These calculated values have been blurred a little, so none is exact

| compound | space group | case | theory | remark | result |
|---|---|---|---|---|---|
| bulk 2H-WS2 | - | B diffusing interstitially, 1- charge state | approximate HSE06 | - | energy barrier for migration within the (0 0 1) plane 1.31 eV |
| 3C-SiC | - | Si-vacancy-assisted migration of Si-site Se, neutral charge state, unpaired electrons: 2 | approximate r2SCAN | In r2SCAN the search met a form with two or more host atoms on other elements' sites, 1.6 eV under the path's top | migration energy (Em) for three-dimensional transport 4.95 eV |
| ZnS | F-43m | Cd migration by the vacancy mechanism, zinc-blende, on Zn's site, paired with a vacancy of Zn, charge -2 | approximate r2SCAN | - | migration energy (Em) for three-dimensional transport 2.09 eV |
| garnet Y3Al5O12 | - | La diffusing interstitially, 3+ charge state | approximate r2SCAN | r2SCAN's barrier changed by -0.34 eV from the smaller supercell to the larger, so it may not be converged in the cell's size; In r2SCAN a form with the displaced host atom further from the guest, or the host further rearranged, lies up to 0.4 eV below the lowest compact form | migration energy (Em) for three-dimensional transport 1.7 eV |
| InGaZnO4 | P2/m | Mg migration by the interstitial mechanism, ordered crystalline, charge +2 | approximate HSE06 | - | migration barrier Em in the [0 1 0] direction 0.96 eV |
| GaN | P63mc | P migration by the vacancy mechanism, wurtzite, on N's site, paired with a vacancy of N, charge +1 | approximate HSE06 | - | migration energy (Em) for three-dimensional transport 4.66 eV |
| bixbyite Y2O3 | - | Cl diffusing interstitially, 1- charge state | approximate r2SCAN | - | migration energy (Em) for three-dimensional transport 1.99 eV |
| zincblende BN | - | B-vacancy-assisted migration of B-site La, 3- charge state | approximate r2SCAN | - | migration energy (Em) for three-dimensional transport 5.34 eV |
| ordered ferroelectric Hf0.5Zr0.5O2 | - | Na diffusing interstitially, 1+ charge state | approximate r2SCAN | - | migration barrier Em in the [1 0 0] direction 2.08 eV |
| zincblende BAs | - | Ru diffusing interstitially, neutral charge state, unpaired electrons: 2 | approximate r2SCAN | - | migration energy (Em) for three-dimensional transport 2.36 eV |
| ordered zincblende In0.5Ga0.5As | - | Sb diffusing interstitially, 1+ charge state | approximate r2SCAN | The search reached its limit of time before it had tried every likely hop, so a lower path is likelier than usual | migration barrier Em in the [1 0 0] direction 0.72 eV |
| rhombohedral YOF | - | Ga diffusing interstitially, 1+ charge state | approximate r2SCAN | - | energy barrier for migration within the (0 0 1) plane 1.42 eV |